Estimated by a model fitted to DFT

Task: estimate the surrogate HSE06 result for S on O's site next to interstitial Be in cubic Y2O3.
Answer: binding energy (positive if they attract) (S_O(-1) + Be_i(0) → S_O–Be_i(-1)) 0.43 eV

Q: What does ML-HSE06 give for substitutional Al on the Sr site as a nearest neighbour of substitutional Zn on the Sr site in tetragonal SrTiO3?
A: The charge-neutral pair binding energy is 0.08 eV.